Machine-learning estimates, not calculations

Crystal & Symmetry & System & Theory & Result \\
\hline
β-Si3N4 & - & substitutional tellurium on the nitrogen sublattice beside a gallium atom occupying a silicon site & ML-predicted HSE06 & binding energy (attraction positive) for Ga_Si(-1) + Te_N(+1) → Ga_Si–Te_N(0) 0.96 eV \\
HfZrO4 & Pc & Sc replacing a Zr atom paired with an extra, interstitial Cu atom, an ordered alloy & ML-predicted HSE06 & energy lowering upon pairing, Sc_Zr(-1) + Cu_i(+2) → Sc_Zr–Cu_i(+1) 0.66 eV \\